Calculated results with some random noise added

Compound; Case; Theory; Transition level above valence band (+2/+1) [eV]
α-Al2O3; first-neighbour pair formed by Ti substituting for Al and Ca occupying one Al site; approximate HSE06; -0.59